# Approximate values from a learned model for real and hypothetical materials (not calculations)

We ran ML-r2SCAN on amorphous SiO₂/HfO₂ with a mixed-oxide dipole layer (50% Ca, 50% Pr) (remark: a learned potential made the glass; this method failed a lab check; the HfO2 is largely crystalline) and found that its ΔV_th is -0.78 V.
When a-SiO₂/(Dy,In)O_x/a-HfO₂ (interlayer with Dy:In = 50:50 and 3.6×10¹⁴ cations cm⁻²) is calculated with ML-r2SCAN (remark: a learned potential made the glass; this method failed a lab check; the HfO2 is largely crystalline), the ΔV_th is -0.25 V.
When amorphous SiO₂/HfO₂ with a mixed-oxide dipole layer (75% Be, 25% Tb) is calculated with ML-r2SCAN (remark: a learned potential made the glass; this method failed a lab check; the HfO2 is largely crystalline), the ΔV_th is -0.09 V.
We ran ML-r2SCAN on amorphous SiO₂/HfO₂ with a mixed-oxide dipole layer (75% Ag, 25% Ca) (remark: a learned potential made the glass; this method failed a lab check; the HfO2 is largely crystalline) and found that its ΔV_th is -0.98 V.
When amorphous SiO2/HfO2 with an oxide layer of 50% Ac and 50% Gd is calculated with ML-r2SCAN (remark: a learned potential made the glass; this method failed a lab check; the HfO2 is largely crystalline), the ΔV_th is -0.55 V.
When amorphous SiO₂/HfO₂ with a mixed-oxide dipole layer (75% Lu, 25% Mo) is calculated with ML-r2SCAN (remark: a learned potential made the glass; this method failed a lab check; the HfO2 is largely crystalline), the ΔV_th is -0.15 V.
We ran ML-r2SCAN on amorphous SiO₂/HfO₂ with a mixed-oxide dipole layer (75% Nd, 25% Ac) (remark: a learned potential made the glass; this method failed a lab check; the HfO2 is largely crystalline) and found that its ΔV_th is -0.59 V.
We ran ML-r2SCAN on amorphous SiO₂/HfO₂ with a mixed-oxide dipole layer (50% Be, 50% W) (remark: a learned potential made the glass; this method failed a lab check; the HfO2 is largely crystalline) and found that its ΔV_th is 0.01 V.
We ran ML-r2SCAN on amorphous SiO2/HfO2 with an oxide layer of 75% Sm and 25% Li (remark: a learned potential made the glass; this method failed a lab check; the HfO2 is largely crystalline) and found that its ΔV_th is -0.64 V.
When amorphous SiO₂/HfO₂ with a mixed-oxide dipole layer (75% Pa, 25% In) is calculated with ML-r2SCAN (remark: a learned potential made the glass; this method failed a lab check; the HfO2 is largely crystalline), the ΔV_th is -0.17 V.
We ran ML-r2SCAN on amorphous SiO₂/HfO₂ with a mixed-oxide dipole layer (75% P, 25% Ba) (remark: a learned potential made the glass; this method failed a lab check; the HfO2 is largely crystalline) and found that its ΔV_th is -0.75 V.
When amorphous SiO₂/HfO₂ with a mixed-oxide dipole layer (75% B, 25% Ta) is calculated with ML-r2SCAN (remark: a learned potential made the glass; this method failed a lab check; the HfO2 is largely crystalline), the ΔV_th is -0.22 V.
We ran ML-r2SCAN on amorphous SiO2/HfO2 with an oxide layer of 75% Dy and 25% Tm (remark: a learned potential made the glass; this method failed a lab check; the HfO2 is largely crystalline) and found that its ΔV_th is -0.35 V.
When amorphous SiO2/HfO2 with an oxide layer of 50% Pb and 50% Zr is calculated with ML-r2SCAN (remark: a learned potential made the glass; this method failed a lab check; the HfO2 is largely crystalline), the ΔV_th is -0.53 V.
We ran ML-r2SCAN on amorphous SiO₂/HfO₂ with a mixed-oxide dipole layer (75% Na, 25% Ho) (remark: a learned potential made the glass; this method failed a lab check; the HfO2 is largely crystalline) and found that its ΔV_th is -1.35 V.
When amorphous SiO₂/HfO₂ with a mixed-oxide dipole layer (50% Sm, 50% Sr) is calculated with ML-r2SCAN (remark: a learned potential made the glass; this method failed a lab check; the HfO2 is largely crystalline), the ΔV_th is -0.89 V.
When amorphous SiO₂/HfO₂ with a mixed-oxide dipole layer (50% W, 50% Zr) is calculated with ML-r2SCAN (remark: a learned potential made the glass; this method failed a lab check; the HfO2 is largely crystalline), the ΔV_th is -0.15 V.
When amorphous SiO₂/HfO₂ with a mixed-oxide dipole layer (50% Ac, 50% P) is calculated with ML-r2SCAN (remark: a learned potential made the glass; this method failed a lab check; the HfO2 is largely crystalline), the ΔV_th is -0.50 V.
When amorphous SiO₂/HfO₂ with a mixed-oxide dipole layer (75% W, 25% Hg) is calculated with ML-r2SCAN (remark: a learned potential made the glass; this method failed a lab check; the HfO2 is largely crystalline), the ΔV_th is -0.54 V.
We ran ML-r2SCAN on amorphous SiO₂/HfO₂ with a mixed-oxide dipole layer (50% Na, 50% Nb) (remark: a learned potential made the glass; this method failed a lab check; the HfO2 is largely crystalline) and found that its ΔV_th is -1.03 V.
When amorphous SiO₂/HfO₂ with a mixed-oxide dipole layer (75% Al, 25% Na) is calculated with ML-r2SCAN (remark: a learned potential made the glass; this method failed a lab check; the HfO2 is largely crystalline), the ΔV_th is -0.46 V.
We ran ML-r2SCAN on amorphous SiO₂/HfO₂ with a mixed-oxide dipole layer (50% Sm, 50% U) (remark: a learned potential made the glass; this method failed a lab check; the HfO2 is largely crystalline) and found that its ΔV_th is -0.24 V.
We ran ML-r2SCAN on amorphous SiO₂/HfO₂ with a mixed-oxide dipole layer (50% Be, 50% Tl) (remark: a learned potential made the glass; this method failed a lab check; the HfO2 is largely crystalline) and found that its ΔV_th is -0.72 V.
We ran ML-r2SCAN on amorphous SiO2/HfO2 with an oxide layer of 75% Na and 25% V (remark: a learned potential made the glass; this method failed a lab check; the HfO2 is largely crystalline) and found that its ΔV_th is -1.34 V.